Formula  Space group  System  Method  Remark  Result
bilayer OsBr3  -  -  ML-r2SCAN+rVV10  this method failed a lab check  interlayer separation energy 0.24 J m⁻²
film of crystalline Ta3Mo on a-HfO2  -  -  ML-r2SCAN  a learned potential made the glass  unrelaxed W_sep 3.2 J m⁻²
ordered Hg0.5Zn0.5Se  No. 122  -  ML-r2SCAN  -  clamped-ion permittivity ε∞ computed with the r2SCAN functional 9
a-Ca–Si–Ta–B–O (15.7 at.% Ca, 9.6 at.% Si, 7.3 at.% Ta, 5.7 at.% B and 61.7 at.% O)  -  -  ML-r2SCAN with HSE06's shift  a learned potential made the glass; this method failed a lab check  estimated optical band gap Eg from the Tauc plot 5.4 eV
CsRbCe2S5  No. 147  -  ML-r2SCAN and r2SCAN+rVV10  -  εs 15
RbTbSe2(0001) (R-3m) deposited on TiO2(100) (P42/mnm)  -  -  ML-r2SCAN+rVV10 with HSE06 band edges  4f levels left out  barrier height for holes going from RbTbSe2 to TiO2 3.0 eV
a-Sn–In–Si–Zn–O (25.2 at.% Sn, 5.2 at.% In, 3.1 at.% Si, 1 at.% Zn and 65.5 at.% O)  -  -  ML-r2SCAN  a learned potential made the glass  εs 14
(110) InAl4S7 surface  No. 31  from the bulk band edges  ML-r2SCAN+rVV10  -  ionization potential 6.0 eV